{"compound": "glassy Si–Al–Ta–O–N (15.7 at.% Si, 12.1 at.% Al, 7.8 at.% Ta, 54.7 at.% O and 9.7 at.% N)", "method": "an ML model of a learned potential", "density [g/cm³]": 3.84}
{"compound": "Pd9PtAg2", "space_group": "P4/mmm", "method": "ML-HSE06", "predicted band gap [eV]": 0.00}
{"compound": "film of crystalline Sr3Zn on amorphous Al2O3", "method": "ML-r²SCAN", "remark": "a learned potential made the glass; this method failed a lab check", "effective work function [eV]": 3.21}
{"compound": "Rb3K(BF4)4(203)", "space_group": "#115", "method": "ML-r²SCAN", "surface energy [J/m²]": 0.17}
{"compound": "NiFeF4", "space_group": "#65", "method": "ML-r2SCAN+U and HSE06", "static dielectric constant": 5.84}
{"compound": "Ta host with N solute at T = 650 K", "method": "ML-r²SCAN", "free energy of segregation to grain boundaries [eV]": -1.28}
{"compound": "Sc2Au2Zn", "space_group": "#127", "method": "ML-r²SCAN", "plasma frequency [eV]": 4.47}
{"compound": "BaFeTe2O8", "space_group": "C2/m", "method": "ML-r2SCAN+U", "hole mass [m_e]": 17.2}
{"compound": "film of CuTc on amorphous HfO2", "method": "ML-r²SCAN", "remark": "a learned potential made the glass", "unrelaxed work of separation [J/m²]": 1.59}
{"compound": "β-Al1.25In0.5Ga0.25O3/β-Ga1.25Al0.75O3 heterojunction, (010) orientation, at the in-plane lattice constant of β-Al1.25Ga0.75O3", "method": "an ML model of a dielectric-dependent hybrid with spin–orbit coupling", "remark": "this method failed a lab check", "electron barrier from the first layer into the second [eV]": 0.54}
{"compound": "film of Nb3Ba on amorphous HfO2", "method": "ML-r²SCAN", "remark": "a learned potential made the glass", "unrelaxed work of separation [J/m²]": 2.20}
{"compound": "two-layer TcCl3", "method": "ML-r2SCAN+rVV10", "remark": "this method failed a lab check", "work of separation [J/m²]": 0.226}
{"compound": "CaAc2PtO6", "space_group": "#14", "system": "Ac_i migration, ion charge: 2, path: the easiest", "method": "ML-r2SCAN on a learned potential's paths", "migration barrier [eV]": 0.80}
{"compound": "Sc4NiMg", "space_group": "#216", "method": "ML-r²SCAN", "shear modulus [GPa]": 25.6}
{"compound": "Ba3Ag4Ir4(114)", "space_group": "#71", "method": "ML-r²SCAN", "work function [eV]": 3.19}
{"compound": "NbAgMn(001)", "space_group": "#67", "method": "ML-r²SCAN", "surface energy [J/m²]": 1.04}